Calculated results with some random noise added

bcc tantalum, migration of the In_{Ta}–Va_{Ta} pair by approximate r²SCAN → Em (3D) 0.88 eV
GaSb in F-43m, He migration by the interstitial mechanism, zinc-blende, charge 0 by approximate HSE06 → Em (3D) 0.83 eV
GaAs in F-43m, O migration by the interstitial mechanism, zinc-blende, charge 0 by approximate r²SCAN → Em (3D) 1.84 eV
ZnSe (zinc selenide), Alᵢ migration, 1+ charge state by approximate r²SCAN → Em (3D) 1.1 eV
W in Im-3m, Ga migration by the vacancy mechanism, bcc, on W's site, paired with a vacancy of W by approximate r²SCAN → Em (3D) 1.7 eV
MgO (magnesium oxide), Pdᵢ migration, 2+ charge state by approximate r²SCAN → Em (3D) 1.05 eV
α-quartz silica, migration of the N_{O}–Va_{O} pair, 1+ charge state by approximate r²SCAN (remark: r2SCAN's barrier changed by -0.33 eV from the smaller supercell to the larger, so it may not be converged in the cell's size; In r2SCAN a form with the empty site further from the guest, or the host further rearranged, lies up to 1.1 eV below the lowest compact form; The r2SCAN search in 72 sites also met a path whose top is at only about 3.4 eV) → Em (3D) 4.03 eV
ZnS in F-43m, Zr migration by the interstitial mechanism, zinc-blende, charge +2 by approximate r²SCAN → Em (3D) 0.52 eV
ZrO2 in P21/c, N migration by the interstitial mechanism, monoclinic, charge +3 by approximate HSE06 → migration barrier within the (1 0 0) plane 1.89 eV
bulk 2H-molybdenum disulfide, Nᵢ migration, neutral charge state, unpaired electrons: 1 by approximate r²SCAN → migration barrier within the (0 0 1) plane 2.17 eV
hexagonal boron nitride, Naᵢ migration, 1+ charge state by approximate HSE06 → migration barrier within the (0 0 1) plane 0.49 eV
bixbyite yttrium oxide, Znᵢ migration, 2+ charge state by approximate r²SCAN → Em (3D) 0.63 eV